Rough figures, taken from calculations and perturbed at random

formula  system  functional  E(2+/+) - E_VBM [eV]
monoclinic hafnium dioxide  complex formed by Cu at an interstitial site and N incorporated on the O sublattice  approximate HSE  1.75